# Output of a DFT surrogate for real and hypothetical materials

Task: estimate the ML-HSE06 + SOC result for Ge/Si<sub>1−x</sub>Ge<sub>x</sub> (x = 0.96875), (001) orientation, at the in-plane lattice constant of GaAs (remark: this method failed a lab check).
Answer: E<sub>v</sub>(first layer) - E<sub>v</sub>(second layer) 0.0 eV

Q: What does ML-r²SCAN+rVV10 give for amorphous Si80N11C9 at 2.163 g/cm³ (remark: a learned potential made the glass)?
A: The E is 111 GPa.

Task: estimate the ML-r²SCAN+rVV10 on a learned potential's paths result for selenium vacancy hopping in Se (C222<sub>1</sub>, orthorhombic) (ion charge: -2, path: the easiest).
Answer: barrier height for migration 0.6 eV

Task: estimate the ML-r2SCAN result for Lu<sub>3</sub>FeAlS<sub>7</sub>(10-10) surface (P-6, hexagonal).
Answer: VBM depth below vacuum 5.0 eV

Task: estimate the ML-r2SCAN result for Cu<sub>3</sub>Mg<sub>2</sub>AsO<sub>6</sub>(10-1) surface (C2/m, monoclinic) (from the bulk band edges).
Answer: VBM depth below vacuum 4.7 eV

Task: estimate the ML-r2SCAN result for amorphous SiO2/HfO2 with an oxide layer of 75% Tm and 25% C (remark: a learned potential made the glass; this method failed a lab check; the HfO2 is largely crystalline).
Answer: threshold voltage shift -0.29 V

Task: estimate the ML-r2SCAN result for SrCa<sub>2</sub>Zn<sub>2</sub>Si<sub>2</sub> (R-3m, rhombohedral).
Answer: intraband plasma frequency 2.4 eV

Task: estimate the ML-r2SCAN result for BaIn<sub>2</sub>O<sub>4</sub>(110) surface (Fd-3m, cubic).
Answer: surface energy σ 0.9 J/m^2